an ML model of a learned potential predicts that a-SiO₂–Y₂O₃ (85.7 mol% SiO₂, 14.3 mol% Y₂O₃) has a density of 2.9 g/cc. an ML model of a learned potential predicts that a-Si₀.₈₄Ta₀.₁₆O₁.₈₄N₀.₁₆ has a density of 3.1 g/cc. an ML model of a learned potential gives a-Si₀.₈₁Ti₀.₁₉O₁.₂₄N₀.₅₁ a density of 2.7 g/cc. an ML model of a learned potential gives amorphous Al48Si35Y9Ta8 oxide a density of 3.3 g/cc.